ML estimates for known or invented materials (not simulated directly).

[ML-DFT-r2SCAN] CaAu2RhGa in I-4m2, no. 119: ΔHf = -0.5 eV/atom
[ML-r2SCAN+rVV10] Cu2PS5 in P1, no. 1: ΔHf = -0.2 eV/atom